Surrogate-model predictions

Within estimated r2SCAN+rVV10, Ti3O(0001)/BaPd(010) is found to have a work of separation of 2.1 J m⁻².

Pb3O4(100)/RuIn3(101) was studied in estimated r2SCAN+rVV10, where its work of separation equals 1.5 J m⁻².

Tm(10-11)/tetragonal ZrO2(101) was studied in estimated r2SCAN+rVV10 (remark: this method failed a lab check: work of separation), where its work of separation equals 2.5 J m⁻².

P6/mmm VB2(10-12) on Pm-3m BaMoO3(100) was studied in estimated r2SCAN+rVV10, where its work of separation equals 3.7 J m⁻².

orthorhombic perovskite-structured LaGaO3(100) with a K(110) overlayer was studied in estimated r2SCAN+rVV10 (remark: this method failed a lab check: a work of adhesion's change between two substrates), where its work of separation equals 0.8 J m⁻².

YPt2(100)/Na(100) was studied in estimated r2SCAN+rVV10, where its work of separation equals 1.3 J m⁻².

Within estimated r2SCAN+rVV10, PtSb(10-10)/Na2S(111) (remark: this method failed a lab check: work of separation) is found to have a work of separation of 0.4 J m⁻².

Within estimated r2SCAN+rVV10, Mo3Ga(111)/BaZnOS(110) (remark: this method failed a lab check: work of separation) is found to have a work of separation of 2.8 J m⁻².

Th3N4(0001)/YCuO2(10-10) was studied in estimated r2SCAN+rVV10, where its work of separation equals 1.6 J m⁻².

Within estimated r2SCAN+rVV10, HoTl(110)/ScB2(10-11) is found to have a work of separation of 2.4 J m⁻².

Pnma Ru2Si(001) on R-3m Ba3Nb2O8(0001) was studied in estimated r2SCAN+rVV10 (remark: this method failed a lab check: work of separation), where its work of separation equals 0.7 J m⁻².

Within estimated r2SCAN+rVV10, Cu(111)/MoGe2(101) is found to have a work of separation of 3 J m⁻².